A machine-learned model estimated all of the following values to approximate the stated functional; they are not calculations or measurements. Some random noise has been added.

Evaluating the energy of segregation (dopant at the optimal interface site minus dopant in the semiconductor) for a substitutional Be atom at the interface that Ge(110) forms with Yb (remark: an idealized interface) with ML-estimated r2SCAN gives -1.61 eV.
ML-estimated r2SCAN best-site segregation energy (interface minus semiconductor interior) for Zr2Si on Si(111) with substitutional Se on the Si site at the interface (remark: an idealized interface): -1.98 eV.
In the case of a pair of adjacent defects in BeO (P63mc) comprising an extra Li atom between lattice sites and the Nb_i defect, the pair binding energy (neutral charge states, negative if unbound) from ML-estimated HSE06 is 0.32 eV.
Within the ML-estimated HSE06 approximation, the interstitial-to-cluster binding energy for an interstitial Au atom trapped by a vacancy decorated with one Sn on adjacent substitutional sites in germanium (remark: all defects neutral) takes the value 4.1 eV.
The short answer is that the ML-estimated HSE06 complex binding energy (sum of the two neutral formation energies minus that of the neutral pair) for the nearest-neighbour pair of the Ti_i defect and H at a site normally held by Si in Si is 2.9 eV.
Method: ML-estimated HSE06; property: neutral-pair binding energy; structure: a vacancy left by a missing O atom directly beside S on the O sublattice in Hf0.5Zr0.5O2 in hafnia's polar orthorhombic form, with Hf and Zr in alternate (001) planes; value: 0.6 eV.
In ML-estimated r2SCAN, the relaxed work of separation (impurity left on the energetically preferred surface) associated with the Ca(111)/C-ended tungsten carbide-type WC(0001) stack with B at an areal density of 4.2 nm^-2 between the layers (remark: not checked against measurements) is 3.6 J/m2.
For the interfacial dopant segregation energy for one W atom in an interstitial position sitting between the amorphous Zr0.9Al0.1O1.95 film and the Si(001) surface (remark: an idealized interface; a learned potential made the glass), the ML-estimated r2SCAN value is about 0.2 eV.
Entry for H on the Se sublattice adjacent to the F interstitial in zinc-blende ZnSe: ML-estimated HSE06 association energy (energy released on pairing, with all species neutral) = 2.7 eV.
With exchange and correlation described by ML-estimated HSE06, the pair dissociation energy (energy needed to split the neutral pair into isolated neutral defects) for substitutional S on the Te site and interstitial O on neighbouring sites in CdTe is about 0.43 eV.
Question: For an interstitial Pt atom at the ScPt3 (relaxed from COD 1523300)/Si(001) interface (remark: an idealized interface), what is the segregation energy in ML-estimated r2SCAN? Answer: -1.7 eV.
As for a defect pair in SnO2 (P42/mnm) with substitutional Te on the O site next to C occupying one Sn site, the pair dissociation energy (energy needed to split the neutral pair into isolated neutral defects) with ML-estimated HSE06 comes out at about 3.5 eV.
ML-estimated r2SCAN | the VIr3/Si(111) heterointerface hosting the Ga_Si substitutional defect (remark: an idealized interface) | minimum segregation energy (interface minus semiconductor interior, at the most favourable site) | -0.84 eV
The predicted solute segregation energy (energy with the dopant at its preferred interface site less that with it in the semiconductor) for an extra Na atom between lattice sites at the buried interface of Os-covered Si(110) (remark: an idealized interface), using ML-estimated r2SCAN, is about -1.83 eV.
Our ML-estimated HSE06 estimate of the trapping energy (energy released when the neutral cluster binds one more neutral interstitial) for the complex formed when Ta at an interstitial site joins a vacancy decorated with three Si on adjacent substitutional sites in Ge (Fd-3m) is 4.0 eV.
Next is a complex of the Pt_i defect and one Ni atom in an interstitial position at nearest-neighbour separation in SiGe, where ML-estimated HSE06 puts the neutral binding energy (referenced to the two isolated neutral defects, positive if pairing is favoured) at 1.0 eV.
Turning to Au(111) deposited over an amount of B equivalent to 1/4 ML on W2C(111) (ζ-Fe2N structure) (remark: this method has passed no lab check, and failed one on pairs that react), the ML-estimated r2SCAN+rVV10 interfacial work of separation (both surfaces relaxed, impurity retained by the one that binds it more strongly) amounts to 2.9 J/m².
